Calculated results with some random noise added

approximate HSE06 predicts that the vacancy-C pair (V_Si–C_Si) in zinc-blende Si0.5Ge0.5 (atomically ordered alloy) (remark: C_Si–v_Si(0) can rearrange into a lower defect; C_Si–v_Si can rearrange into a lower defect) has an E_c − ε(0/-) of 0.32 eV.
approximate HSE06 predicts that an oxygen divacancy (V_O–V_O) in monoclinic zirconium(IV) oxide [P21/c, No. 14] has an E_c − ε(3+/2+) of 2.18 eV.